# Learned estimates of DFT results for materials that may not exist

Ca4MgO5 in R-3m, temperature: 300 by ML-DFT-r2SCAN -> lattice contribution to the thermal conductivity at room temperature (directional average, single isotope per element, r2SCAN + BTE) 9.3 W/(m·K)
CdGa2Te4 in I-4 by ML-r2SCAN+rVV10 -> lattice contribution to the thermal conductivity at room temperature (directional average, single isotope per element, r2SCAN + BTE) 3.6 W/(m·K)
cubic ZnAl2O4 in Fd-3m by ML-DFT-r2SCAN -> lattice contribution to the thermal conductivity at room temperature (directional average, single isotope per element, r2SCAN + BTE) 30.4 W/(m·K)
monoclinic B2N2Se in P2, temperature: 300 by ML-DFT-r2SCAN -> lattice contribution to the thermal conductivity at room temperature (directional average, single isotope per element, r2SCAN + BTE) 63 W/(m·K)
BaGeB2Se6 in P1, at 300 K by ML-DFT-r2SCAN -> lattice thermal conductivity κl in the absence of isotopic disorder 1.58 W/(m·K)
rhombohedral CrBS6O21 in R-3m by ML-DFT-r2SCAN -> lattice contribution to the thermal conductivity at room temperature (directional average, single isotope per element, r2SCAN + BTE) 1.21 W/(m·K)
Sr9NbAlCr6O18 in Cm, at 300 K by ML-DFT-r2SCAN -> lattice thermal conductivity κl in the absence of isotopic disorder 3.7 W/(m·K)
monoclinic La2NiSnO6 in P21/c, at a temperature of 300 K by ML-r2SCAN+U -> lattice thermal conductivity κl in the absence of isotopic disorder 4.6 W/(m·K)
orthorhombic CaHfTiO4 in Pmna, at a temperature of 300 K by ML-DFT-r2SCAN -> lattice thermal conductivity κl in the absence of isotopic disorder 8.2 W/(m·K)
CdMnMgO4 in P2/m, at 300 K by ML-r2SCAN+U -> lattice thermal conductivity κl in the absence of isotopic disorder 10.4 W/(m·K)
triclinic Cu2ZnIrO6 in P1, at a temperature of 300 K by ML-r2SCAN+U -> lattice thermal conductivity κl in the absence of isotopic disorder 5.2 W/(m·K)
Ra2LaSbO6 in I-42d, at 300 K by ML-DFT-r2SCAN -> lattice thermal conductivity κl in the absence of isotopic disorder 1.54 W/(m·K)
monoclinic CaGeRuO5 in C2/c, at a temperature of 300 K by ML-DFT-r2SCAN -> lattice thermal conductivity κl in the absence of isotopic disorder 4.5 W/(m·K)
orthorhombic LuMg2Co4MoO12 in Cmc21, at a temperature of 300 K by ML-DFT-r2SCAN -> lattice thermal conductivity κl in the absence of isotopic disorder 6.6 W/(m·K)
cubic InF3 in Fd-3m, temperature: 300 by ML-DFT-r2SCAN -> lattice contribution to the thermal conductivity at room temperature (directional average, single isotope per element, r2SCAN + BTE) 3.3 W/(m·K)
Ga4O3(PO4)2 in R32, temperature: 300 by ML-r2SCAN+D4 -> lattice contribution to the thermal conductivity at room temperature (directional average, single isotope per element, r2SCAN + BTE) 3.10 W/(m·K)
Lu3(SeO3)4F in P63, at 300 K by ML-DFT-r2SCAN -> lattice thermal conductivity κl in the absence of isotopic disorder 1.16 W/(m·K)
monoclinic Ba2YCl7 in P21/c, at a temperature of 300 K by ML-r2SCAN+rVV10 -> lattice thermal conductivity κl in the absence of isotopic disorder 0.64 W/(m·K)
orthorhombic CaAs2O6 in Ibam, at a temperature of 300 K by ML-DFT-r2SCAN -> lattice thermal conductivity κl in the absence of isotopic disorder 4.3 W/(m·K)
tetragonal HgAl2Se4 in I-4, at a temperature of 300 K by ML-DFT-r2SCAN -> lattice thermal conductivity κl in the absence of isotopic disorder 2.08 W/(m·K)
monoclinic Ba2SrCoRu2O9 in P21, at a temperature of 300 K by ML-r2SCAN+U -> lattice thermal conductivity κl in the absence of isotopic disorder 2.42 W/(m·K)
triclinic Sr2Se3 in P-1, at a temperature of 300 K by ML-DFT-r2SCAN -> lattice thermal conductivity κl in the absence of isotopic disorder 1.37 W/(m·K)
tetragonal Ca2SiO4 in I4/mmm by ML-DFT-r2SCAN -> lattice contribution to the thermal conductivity at room temperature (directional average, single isotope per element, r2SCAN + BTE) 16.8 W/(m·K)
monoclinic Sr2Ti3O8 in C2/m, at a temperature of 300 K by ML-r2SCAN+U -> lattice thermal conductivity κl in the absence of isotopic disorder 2.60 W/(m·K)